A fitted model's guesses (not first-principles results).

## Y5Sc28InGe7Te32 (Cmm2)
ML-optB88-vdW results
predicted bandgap: 0.00 eV

## NaSCN·2H2O (P-1)
ML-r²SCAN+rVV10 results
predicted bandgap: 4.76 eV

## K4AlSbO6 (C2)
ML-DFT-r2SCAN results
predicted bandgap: 3.57 eV

## CaSr2F8 (Immm)
ML-DFT-r2SCAN results
predicted bandgap: 0.89 eV

## Cs8AlInBi6S16 (P1)
ML-DFT-r2SCAN results
predicted bandgap: 2.24 eV

## Ba2ClAs (P212121)
ML-r²SCAN+rVV10 results
predicted bandgap: 1.34 eV

## Sc4SiTe3 (P63/mmc)
ML-DFT-r2SCAN results
predicted bandgap: 0.00 eV

## Hf9In10Ga2Mo2 (I-4m2)
ML-DFT-r2SCAN results
predicted bandgap: 0.00 eV

## CuGaO (C2/m)
ML-DFT-r2SCAN results
predicted bandgap: 0.00 eV

## K2LiMnO4 (C2/m)
ML-r²SCAN+rVV10 results
predicted bandgap: 1.98 eV

## SrFeAsO (I-4m2)
ML-DFT-r2SCAN results
predicted bandgap: 0.07 eV

## Al3S5 (P-1)
ML-DFT-r2SCAN results
predicted bandgap: 2.02 eV